{"compound": "Ni2Pt8Au", "space_group": "C2/m", "system": "(001) surface", "method": "ML-DFT-PBEsol", "work function [eV]": 5.3}